Approximate values from a learned model for possibly hypothetical materials (not calculations):

We ran ML-r2SCAN on Sr3Y9Mg2Zn6Fe3Co2 [#59] (remark: without LO-TO splitting) and found that its top optical phonon is 263 cm⁻¹.
When TiZr3Se8 [R-3m] is calculated with ML-r2SCAN+rVV10 (remark: without LO-TO splitting), the top optical phonon is 272 cm⁻¹.
We ran ML-r2SCANh on ordered CoIn0.5Ga0.5S2 [#121] and found that its electronic permittivity is 7.0.
We ran ML-r2SCAN on the (01-12) face of CaCd2P2 [#164] and found that its surface energy is 0.7 J/m².
When the (100) face of HoAuB2 [#62] is calculated with ML-r2SCAN, the surface energy is 1.8 J/m².
When a-SiO2/(Pm,Ba)O_x/a-HfO2 (Pm:Ba = 75:25 in the interlayer) is calculated with ML-r2SCAN (remark: a learned potential made the glass; this method failed a lab check; the HfO2 is largely crystalline), the threshold shift is -0.83 V.
When O incorporated on the Te sublattice (O_{Te}) in SrLaSbTe [#160] is calculated with ML-HSE06 (remark: further charges may be stable), the transition level above valence band (0/-1) is 1.2 eV.
When the neutral Sb vacancy (V_{Sb}) in Zr2ScSbTe2Se9 [#160] (at the Sb-rich extreme) is calculated with ML-r2SCAN+rVV10, the defect formation energy is 1.5 eV.